Machine-learning estimates, not calculations

Crystal; Space group; Case; Theory; Remark; Result
wurtzite AlN; -; first-neighbour pair formed by Y on the Al sublattice and a single K atom replacing Al; ML-estimated HSE06; shallow levels aren't counted; +2/+1 level relative to the VBM 0.3 eV
bulk 2H-MoS2; -; missing Mo atom paired with an extra, interstitial Ni atom; ML-HSE06; shallow levels aren't counted; thermodynamic -2/-3 level above the valence band 1.41 eV
beta-Ga2O3; C2/m; 1NN complex of Ta occupying one Ga site with Be substituting for Ga; surrogate HSE06; shallow levels aren't counted; transition level for +1/0 relative to the VBM 3.81 eV
α-Al2O3; -; substitutional Ti on the Al site paired with interstitial Mn at nearest-neighbour distance; estimated HSE06; shallow levels aren't counted; +1/0 charge-state transition energy above the VBM 5.09 eV
wurtzite GaN; -; Se_N substitutional defect as a nearest neighbour of an extra Be atom between lattice sites; surrogate HSE06; shallow levels aren't counted; +3/+1 level, VBM-referenced 2.83 eV
3C-SiC; F-43m; substitutional Be on the Si sublattice next to O on the C site; ML-estimated HSE06; shallow levels aren't counted; +1/0 level, VBM-referenced 0.04 eV
cubic BN; -; substitutional K on the B site immediately neighbouring Al substituting for B; surrogate HSE06; shallow levels aren't counted; +2/+1 thermodynamic level (from VBM) 0.3 eV
Si-I; -; nearest-neighbor pair of interstitial silicon and platinum on the silicon site; ML-predicted HSE06; shallow levels aren't counted; ε(0/-1) above the valence band maximum 0.93 eV
InGaZnO4; P2/m; Te_O-V_In pair, an ordered alloy; ML-predicted HSE06; shallow levels aren't counted; E(+3/+1) − E_VBM 1.13 eV
rutile SnO2; -; nearest-neighbour pair of Sb occupying one Sn site and the Te_O substitutional defect; estimated HSE06; shallow levels aren't counted; +7/+5 charge-state transition energy above the VBM 0.26 eV
monoclinic ZrO2; -; Mg_Zr-Zr_i complex; ML-HSE06; shallow levels aren't counted; transition level above valence band (+3/+2) 0.04 eV
β-Si3N4; -; O_N-Zn_Si pair; ML-predicted HSE06; shallow levels aren't counted; transition level above valence band (-1/-3) 5.46 eV
α-quartz SiO2; -; Ga_Si-Sn_Si complex; estimated HSE06; shallow levels aren't counted; thermodynamic charge transition level (+1/0) from the valence band 0.16 eV
rutile GeO2; P42/mnm; Sb on Ge's site next to Sc on Ge's site; surrogate HSE06; shallow levels aren't counted; +1/0 level, VBM-referenced 0.21 eV
cubic GaAs; -; As on Ga's site next to interstitial Ni; surrogate HSE06; shallow levels aren't counted; +2/+1 charge-state transition energy above the VBM 0.39 eV
zinc-blende SiGe; F-43m; N on Si's site next to interstitial Na, an ordered alloy; surrogate HSE06; shallow levels aren't counted; ε(+1/0) referenced to the valence band edge 0.08 eV